Rough figures, taken from calculations and perturbed at random

According to approximate HSE06, a complex of substitutional Nb on the Hf sublattice and interstitial N in monoclinic HfO2 (remark: Nb_Hf–N_i can rearrange into a lower defect; N_i can rearrange into a lower defect) has an energy lowering upon pairing, Nb_Hf(+1) + N_i(+2) → Nb_Hf–N_i(+3) of -0.38 eV.